* K$_2$Al$_2$As$_2$O in C2/m, monoclinic: ML-r2SCAN shifted to the HSE06 gap birefringence at 589 nm 0.4